Neural-network predictions (not calculations).

ML-HSE06+SOC run on InAs₀.₅P₀.₅/In₀.₉₃₇₅Al₀.₀₆₂₅P heterojunction grown on In₀.₃₁₂₅Ga₀.₆₈₇₅Sb(001) (remark: this method failed a lab check) finished: hole barrier from the first layer into the second = 0.10 eV
ML-r2SCAN with HSE06's shift run on amorphous Hf-Ba-Al-O (cation ratio Hf:Ba:Al = 46:31:23) (remark: a learned potential made the glass; this method failed a lab check) finished: predicted Tauc gap = 5.48 eV
ML-r2SCAN+rVV10 run on amorphous Si-La-Ti-O (cation ratio Si:La:Ti = 61:27:12) (remark: a learned potential made the glass) finished: density = 3.75 g/cm³
ML-r2SCAN run on amorphous Zr50Al28Hf22 oxide (remark: a learned potential made the glass) finished: static dielectric constant = 18.8
ML-r2SCAN run on BaAgP (space group I41md) finished: hole mass = 0.44 m_e
ML-HSE06 run on Ho₃AlO₆ (space group Cmc2₁, orthorhombic), V_O center (remark: further charges may be stable; 4f levels left out) finished: transition level above valence band (+1/0) = 4.37 eV
ML-DD-r2SCANH with spin-orbit coupling run on NaCuO₂ (space group Cmcm, orthorhombic) finished: predicted band gap = 3.51 eV
ML-r2SCAN on a learned potential's paths run on LuB₃C₃ (space group P6̄2m, hexagonal), Lu diffusion via vacancies, ion charge: 2, path: the easiest finished: migration barrier = 2.71 eV
ML-r2SCAN+rVV10 with HSE06 band edges run on cubic strontium oxide (100) with a chalcopyrite magnesium germanium phosphide (001) overlayer finished: valence offset (film less substrate) = 1.68 eV
ML-r2SCAN run on PtCoO₂/Cd₂SeTe (110) contact finished: interface energy = -1.00 J/m²
ML-HSE06 run on cuspidine-type Pr₄Ga₂O₉ (remark: 4f levels left out) finished: predicted band gap = 5.20 eV
ML-r2SCAN+rVV10 with HSE06 band edges run on hexagonal tungsten diselenide (0001) with an orthorhombic InGaN₂ (010) [wurtzite (10-10)] overlayer, lattice match 2 finished: valence offset (film less substrate) = -0.45 eV
ML-r2SCAN run on Li₄AmSb₂ (space group R3̄m, rhombohedral), (101̄1) face finished: surface energy = 0.53 J/m²
an ML model of a dielectric-dependent hybrid+SOC run on Ba₀.₅Pb₀.₅TiO₃/silver tantalate heterojunction grown on SrTiO₃(001) (remark: this method failed a lab check) finished: hole barrier from the first layer into the second = 0.46 eV
ML-GW (G0W0 from r2SCAN) run on CsLiMg2O3 (space group Ama2) finished: predicted band gap = 5.97 eV
ML-r2SCAN run on Ba₇Sr₃HgRu₃ (space group Pc, monoclinic) finished: phonon-limited resistivity at 300 K = 141 μΩ cm
ML-r2SCAN run on W, dilute solid solution of scandium finished: heat of solution from its element = 0.17 eV
ML-r2SCAN+rVV10 with HSE06 band edges run on loellingite iron diarsenide (101) with a chalcopyrite magnesium germanium arsenide (001) overlayer, lattice match 2 finished: valence offset (film less substrate) = -0.02 eV
ML-HSE06+SOC run on Al₀.₃₁₂₅Ga₀.₆₈₇₅Sb/aluminum arsenide heterojunction grown on InP(001) (remark: this method failed a lab check) finished: hole barrier from the first layer into the second = 1.18 eV
an ML model of a dielectric-dependent hybrid+SOC run on β-In₀.₂₅Ga₁.₇₅O₃/β-Al₀.₇₅In₀.₅Ga₀.₇₅O₃ heterojunction grown on β-Al₀.₅Ga₁.₅O₃(2̄01) (remark: this method failed a lab check) finished: hole barrier from the first layer into the second = -0.16 eV
ML-RPBE run on HfFe₂Pd₈ (space group C2/m, monoclinic), (101̄) face finished: adsorption energy of O by RPBE = -0.20 eV
ML-r2SCAN run on Hf₂Mo₃Ag₄ (space group Pm, monoclinic) finished: predicted band gap = 0.00 eV
ML-r2SCAN run on Ca₁₀Ta₁₅Cu₂Ni₆ (space group I4mm, tetragonal) finished: plasma frequency = 2.40 eV
ML-HSE06 run on Sr2Mn2SnSb2As2 (space group P1) finished: electronic permittivity = 12.9
ML-r2SCAN run on Zr5Os4 (space group Pnma), (010) surface finished: work function = 3.92 eV
ML-r2SCAN run on In₅P₃Te₃ (space group Pmm2, orthorhombic) finished: shear modulus = 21.9 GPa
ML-r2SCAN+rVV10 run on cubic ZrRu (100) grown on MoSi2-type TaNi₂ (001) (remark: this method failed a lab check) finished: work of separation = 4.94 J/m²
ML-r2SCAN+U run on La₈SnTi₇O₂₄ (space group Pm3̄m, cubic) finished: predicted band gap = 0.00 eV
ML-r2SCAN run on Gd₂GeB₂O₈ (space group Pbcn, orthorhombic) finished: electronic permittivity = 3.60
ML-r2SCAN with HSE06's shift run on amorphous Bi62Ni38 oxide (remark: a learned potential made the glass; this method failed a lab check) finished: predicted Tauc gap = 3.04 eV
ML-r2SCAN run on Zr (space group Im-3m), dilute Ru solute finished: heat of solution from its element = -0.19 eV
ML-r2SCAN+U run on Pb₃CrO₆ (space group Cmc2₁, orthorhombic) finished: electron effective mass = 3.5 electron masses